Properties predicted by machine learning for real and hypothetical materials (not calculations).

Formula & Symmetry & System & Method & Remark & Result \\
\hline
Mg4GeSi & Ibam & - & ML-r2SCAN+rVV10 & - & estimated band-gap energy 0.35 eV \\
rubidium metatitanate (Rb$_2$TiO$_3$) & Cmce & - & ML-r2SCAN meta-GGA & - & E$_f$ -2.61 eV/atom \\
Sc$_2$TiPt$_9$ intermetallic & P4/mmm & (100)-oriented surface & ML-r2SCAN meta-GGA & - & E$_{surf}$ 2.26 J/m^2 \\
MoTa$_2$CN$_2$ & P3m1 & - & ML-r2SCAN meta-GGA & - & bulk elastic modulus 360 GPa \\
C$_{18}$H$_{14}$N$_4$OS & P2$_1$ & - & ML-r2SCAN+rVV10 & - & hole mass 8.9 m_e \\
niobium metal (Nb) & Im$\bar{3}$m & dilute Zn solute & ML-r2SCAN meta-GGA & - & ΔH$_{sol}$ (elemental solute reference) -0.06 eV \\
interface between crystalline BeTaN$_2$ and a-ZrO$_2$, with 7 interfacial O atoms per nm² & - & - & ML-r2SCAN meta-GGA & a learned potential made the glass; this method failed a lab check & effective work function 4.54 eV \\
lanthanum pyrosilicate (La$_2$Si$_2$O$_7$) & Pnma & temp. 300 K & ML-r2SCAN meta-GGA & - & lattice thermal conductivity κ$_{pure}$ of isotopically pure material 1.92 W/m·K \\
Zn3Al2N4 & C2/c & N on Al's site & ML-r2SCAN with HSE06 band edges & further charges may be stable & E(0/1-) - E$_{VBM}$ 1.90 eV \\
tin niobium oxide SnNbO$_3$ & P2$_1$/c & - & ML-r2SCAN+rVV10 & - & estimated band-gap energy 0.00 eV \\
amorphous Ta$_{17.1}$Mg$_{12.9}$La$_{5.7}$O$_{64.3}$ & - & - & ML-r2SCAN+rVV10 & a learned potential made the glass & formation energy -3.17 eV/atom \\
Cu4Au3In & I4/mmm & - & ML-r2SCAN meta-GGA & - & free-carrier plasma frequency 7.64 eV \\
Sc$_5$Ti$_2$Zn$_{13}$ intermetallic & P4/mmm & (212)-oriented surface & ML-r2SCAN meta-GGA & - & E$_{surf}$ 1.55 J/m^2 \\
GaAsSb (Sb content 25%)/In$_{0.3125}$Al$_{0.6875}$As$_{0.5625}$Sb$_{0.4375}$ heterojunction, coherently strained to (001)-oriented InAs & - & - & ML-HSE06+SOC & this method failed a lab check & conduction band discontinuity ΔE$_c$ (positive if higher in the second layer) 0.78 eV \\
CuZn(110)/orthorhombic perovskite-type LaScO$_3$(001) interface & - & - & ML-r2SCAN+rVV10 with HSE06 band edges & - & Schottky barrier height for electrons 2.51 eV \\
Sc$_8$Li$_2$Te$_3$O$_{10}$ & P$\bar{3}$m1 & temperature: 300 & ML-r2SCAN meta-GGA & - & r2SCAN-BTE orientationally averaged lattice thermal conductivity at 300 K in the isotopically pure limit 4.9 W/m·K \\
Ga$_3$ScSb$_3$Se$_9$O$_2$ & C2/m & As$_{O}$ center & ML-r2SCAN with HSE06 band edges & further charges may be stable & E(0/1-) - E$_{VBM}$ 0.46 eV \\
Pmn21 Te2SO7(110) on Fm-3m BaF2(110), fit 2 & - & - & ML-r2SCAN+rVV10 with HSE06 band edges & - & valence band discontinuity ΔE$_v$ (positive if higher in the film) 1.35 eV \\
Fdd2 Y$_3$Ge$_5$(011) deposited on Cmc2$_1$ Bi$_2$GeO$_5$(100) & - & - & ML-r2SCAN+rVV10 & this method failed a lab check & ideal work of separation 1.77 J/m^2 \\
MnNi$_3$Pd$_4$ intermetallic & C2/m & - & ML-r2SCAN meta-GGA & - & free-carrier plasma frequency 5.07 eV \\
amorphous Sn$_{22}$Zn$_{9.9}$Ge$_{4.8}$O$_{63.4}$ & - & - & ML-r2SCAN+rVV10 & a learned potential made the glass & E 114 GPa \\
Pd7Te2Sb & I4/mmm & - & ML-r2SCAN meta-GGA & - & E$_f$ -0.30 eV/atom \\
Sn$_4$Cs$_2$Ge$_3$Te$_9$ & R32 & - & ML-r2SCAN+rVV10 & - & rigidity modulus 12.3 GPa \\
NaCdInBi2 & P4/nmm & (110) surface & ML-r2SCAN+rVV10 & - & E$_{surf}$ 0.41 J/m^2 \\
FePt$_3$Ga$_8$ intermetallic & P2/m & - & ML-r2SCAN+rVV10 & - & free-carrier plasma frequency 4.24 eV \\
lutetium niobium selenide LuNbSe$_4$ & P2/c & F$_{Se}$ center & ML-r2SCAN with HSE06 band edges & further charges may be stable & E(1+/0) - E$_{VBM}$ 0.76 eV \\
amorphous SiC$_{0.127}$N$_{0.139}$ (2.226 g/cm3) & - & - & ML-r2SCAN+rVV10 & a learned potential made the glass & formation energy 0.13 eV/atom \\
Th2Al3Ga3CoRu & P-3m1 & - & ML-r2SCAN meta-GGA & - & bulk elastic modulus 112 GPa \\
BaH$_2$Se$_2$O$_6$ & P$\bar{1}$ & - & ML-r2SCAN and r2SCAN+rVV10 & - & ε(0) 7.5 \\
P6$_3$/mmc Co(0001) deposited on Pa$\bar{3}$ SrN$_2$O$_6$(100) & - & - & ML-r2SCAN+rVV10 & this method failed a lab check & ideal work of separation 0.92 J/m^2 \\
amorphous Si$_{20.5}$Y$_{6.8}$Al$_{6.1}$B$_{2.5}$O$_{64.1}$ & - & - & ML-r2SCAN+rVV10 & a learned potential made the glass & E 78 GPa \\
BiSe & P-3m1 & (10-12) surface & ML-r2SCAN+D4 & - & work function 4.28 eV \\